{"compound": "NbRh/AlGaAs2(110)", "method": "ML-DFT (r2SCAN)", "interfacial energy γ [J m-2]": 0.59}
{"compound": "TaNi2Ga on c-BN(001)", "method": "ML-DFT (r2SCAN)", "interfacial energy γ [J m-2]": 4.18}